Learned estimates of DFT results for known or invented materials

| compound | space group | method | magnitude of the conduction-band spin splitting [meV] |
|---|---|---|---|
| C16H14CdN6O4 | #2 | ML-r2SCAN + SOC | 0.0 |
| Sr2B2Se5 | P1 | ML-r2SCAN + SOC | 0.9 |
| Po3TeI8 | #164 | ML-r2SCAN + SOC | 0.0 |
| Sr2ZnAlF9 | C2 | ML-r2SCAN + SOC | 0.0 |
| Cs2YSi2BiS8 | #14 | ML-r2SCAN + SOC | 0.0 |
| Na2Ta6Te3PdO27 | #1 | ML-r2SCAN + SOC | 5.2 |
| Ba2ZrTeO6 | #160 | ML-r2SCAN + SOC | 10.9 |
| Na2CaSnS4 | Pm | ML-r2SCAN + SOC | 0.0 |
| SrZr7Nb3N15 | #63 | ML-r2SCAN + SOC | 0.0 |
| Y12BiTa3O28 | P2 | ML-r2SCAN + SOC | 0.1 |
| BaMo(OH)6 | #14 | ML-r2SCAN + SOC | 0.0 |
| KH5PbC5O5 | #2 | ML-r2SCAN + SOC | 0.0 |
| CaGeSe2 | #15 | ML-r2SCAN + SOC | 0.0 |
| RbLiCrO4 | #173 | ML-r2SCAN + SOC | 0.0 |
| CsKSnBr6 | P312 | ML-r2SCAN + SOC | 0.0 |
| Ga5Al7O17 | Cm | ML-r2SCAN + SOC | 0.0 |